compound; space group; system; theory; remark; (+1/0) thermodynamic transition level above the valence band edge [eV]
MnCd₂SiGe₂P₉; P2/c; As_Ge center; ML-HSE06; further charges may be stable; 0.9
BaInF₅; P2₁2₁2₁; Fᵢ center; ML-HSE06; further charges may be stable; 1.4
thortveitite-type indium pyrosilicate; -; P_Si center; ML-r2SCAN with HSE06 band edges; further charges may be stable; 4.7
Cu₂MgO₄; I4₁/a; Al_Mg center; ML-HSE06; further charges may be stable; 2.0
3C-aluminium nitride; -; Co_N center; ML-HSE06; further charges may be stable; 2.4
BaLa₂Sc₂O₇; P4₂/mnm; V_Sc center; ML-r2SCAN with HSE06 band edges; further charges may be stable; 1.2
barium monotelluride (BaTe); Fm3̄m; Te_Ba center; ML-HSE06; further charges may be stable; 0.5
fresnoite (Ba₂TiSi₂O₈); -; F_O center; ML-DD-RSH-CAM; further charges may be stable; 5.4
indium orthophosphate (InPO₄); Cmcm; Al_In center; ML-r2SCAN with HSE06 band edges; further charges may be stable; 0.8
YSc₃C₃; P222₁; Al_C center; ML-DD-RSH-CAM; further charges may be stable; 0.2
V₂O₃(SeO₃)₂; P2₁/c; Hᵢ center; ML-HSE06; further charges may be stable; 2.0